- Mn3VO5(OH)3 [P2_1/m]: ML-r2SCAN energy of formation -1.89 eV/atom